To the reader: each result here is what a machine-learned model estimates the named functional would give, not a calculation or measurement. Some random noise has been added.

Evaluating the bulk-to-interface segregation energy for interstitial Li at the boundary between silicon(001) and a film of Pt2Ge (remark: an idealized interface) with ML-estimated r2SCAN meta-GGA gives -1.48 eV.
For the interface segregation energy (lowest-energy interface site minus semiconductor bulk site) of an interface between ZrW2 and silicon(110) containing the F interstitial (remark: an idealized interface), ML-estimated r2SCAN meta-GGA yields -1.4 eV.
For one Sc atom in an interstitial position at the junction of HfGe (FeB type) and silicon(001) (remark: an idealized interface), the ML-estimated r2SCAN meta-GGA interface segregation energy (referenced to the dopant inside the semiconductor, negative if the best interface site attracts it) is about -3.1 eV.
According to ML-estimated r2SCAN meta-GGA, the solute segregation energy (energy with the dopant at its preferred interface site less that with it in the semiconductor) for vanadium nitride (rock salt) on silicon(001) with an interstitial Nb atom at the interface (remark: an idealized interface) equals about -1.9 eV.
Question: For the hafnium digermanide/silicon(110) heterointerface hosting substitutional In on the Si site (remark: an idealized interface), what is the segregation energy per atom (most stable interface position minus a position inside the semiconductor) in ML-estimated r2SCAN meta-GGA? Answer: -1.7 eV.
